Surrogate-model predictions

- polar orthorhombic HfO2, nearest-neighbour pair of P on the O sublattice and Cu occupying one Hf site: ML-estimated HSE06 (remark: shallow levels aren't counted) -2/-3 transition level relative to the CBM (downward) 2.54 eV
- 4H-SiC (space group P63mc), vanadium (V, which isn't a vacancy) on Si's site next to interstitial Be: estimated HSE06 binding energy of the complex (neutral pair from neutral constituents, > 0 is attractive) 1.3 eV
- β-Ga2O3, In substituting for Ga in the first coordination shell of B occupying one Ga site: estimated HSE06 (remark: shallow levels aren't counted) ε(+1/0) measured down from the conduction band edge 3.59 eV
- cubic Y2O3 (space group Ia-3), Ti on Y's site next to Zn on Y's site: ML-predicted HSE06 (remark: shallow levels aren't counted) -2/-3 charge-state transition energy above the VBM 5.45 eV
- monoclinic ZrO2, N on O's site next to interstitial Fe: ML-HSE06 (remark: shallow levels aren't counted) transition level above valence band (+7/+5) 1 eV
- α-quartz SiO2, B at a site normally held by Si paired with the I-on-O substitution at nearest-neighbour distance: ML-predicted HSE06 binding energy (positive if they attract) (between neutral defects) 6.67 eV
- rutile TiO2, V_O vacancy next to a C_i interstitial: ML-predicted HSE06 (remark: shallow levels aren't counted) +6/+4 charge-state transition energy above the VBM 1.91 eV
- Hf0.5Zr0.5O2 in hafnia's polar orthorhombic form, with Hf and Zr in alternate (001) planes, La_Hf-Be_i complex: surrogate HSE06 binding energy (positive if they attract) (La_Hf(-1) + Be_i(-2) → La_Hf–Be_i(-3)) 0.3 eV
- zinc-blende InP, C in place of one P atom paired with Li at an In site: surrogate HSE06 pair binding energy (C_P(-1) + Li_In(0) + h⁺ → C_P–Li_In(0)) 0.72 eV
- GaP, Pd interstitial carrying total charge 0, zinc-blende: surrogate r2SCAN energy barrier for diffusion (excluding formation) 0.44 eV
- beta-Si3N4, Si vacancy beside a Ga atom occupying a Si site: ML-HSE06 (remark: shallow levels aren't counted) location of ε(-2/-3) above the valence band edge 2.26 eV
- diamond cubic Si (space group Fd-3m), interstitial Fe next to interstitial vanadium (V, which isn't a vacancy): estimated HSE06 complex binding energy for neutral defects (energy released on pairing) 0.74 eV
- bulk 2H-WSe2, nearest-neighbor pair of an O atom at an interstitial site and O in place of one Se atom: surrogate HSE06 binding energy of the neutral pair 0.52 eV
- wurtzite GaN, Mn on the Ga site paired with a Ga vacancy [-3]: ML-r2SCAN rate-limiting migration barrier 2.07 eV
- bulk hexagonal BN, Ti on B's site next to W on B's site: ML-predicted HSE06 binding energy of the pair in charge state +3 -0.98 eV
- C (space group Fd-3m), Ti_C bound to a nearest-neighbour C vacancy in charge state -2, diamond-cubic: ML-r2SCAN diffusion barrier 7.41 eV
- α-Al2O3, B on Al's site next to Fe on Al's site: ML-predicted HSE06 (remark: shallow levels aren't counted) -3/-4 transition level relative to the CBM (downward) 0.12 eV
- hexagonal La2O3, Cu interstitial next to interstitial F: ML-estimated HSE06 binding energy (positive if they attract) (Cu_i(+2) + F_i(0) → Cu_i–F_i(+2)) 0.49 eV
- MgO (space group Fm-3m), Mn interstitial in the +3 charge state, rock-salt: estimated HSE06 migration barrier 0.95 eV
- zinc-blende SiGe, substitutional Sn on the Ge site and a vacant Ge site side by side, an ordered alloy: surrogate HSE06 charge-neutral pair binding energy 0.46 eV
- Ge (space group Fd-3m), Mn hopping via vacancies, diamond-cubic, on Ge's site, paired with a vacancy of Ge, charge -1: ML-r2SCAN migration barrier 0.96 eV
- BAs (space group F-43m), 0 state of diffusing Cu interstitials, zinc-blende: ML-estimated r2SCAN kinetic barrier to long-range diffusion 1 eV
- HfSiO4 (space group I41/amd), Pt interstitial carrying total charge +1, zircon-type: estimated r2SCAN activation energy for migration 0.84 eV
- GaSb, interstitial Pt atoms in charge state +2, zinc-blende: ML-estimated HSE06 rate-limiting migration barrier 0.84 eV
- rutile GeO2, +3 state of the Y interstitial: surrogate r2SCAN activation energy for migration 0.87 eV
- 2H-MoS2, complex of the K interstitial and Al substituting for Mo at nearest-neighbour separation: surrogate HSE06 binding energy (positive if they attract) (Al_Mo(-2) + K_i(+1) → Al_Mo–K_i(-1)) 0.99 eV
- InGaZnO4 (space group P2/m), nearest-neighbor pair of Mg substituting for In and substitutional Be on the In sublattice, an ordered alloy: ML-predicted HSE06 pair binding energy at total charge 0 0.53 eV
- cuprite Cu2O, substitutional titanium on the copper sublattice paired with an extra, interstitial lithium atom: estimated HSE06 energy lowering upon pairing, Ti_Cu(+1) + Li_i(0) → Ti_Cu–Li_i(+1) 0.12 eV
- AlN, As on interstitial sites carrying total charge +3, wurtzite: estimated r2SCAN energy barrier for diffusion (excluding formation) 1.61 eV